Estimated by a model fitted to DFT

At the ML-predicted r²SCAN+rVV10 level, cubic Au(100) deposited on tetragonal NbAs(001) shows an ideal work of separation of 3.58 J/m².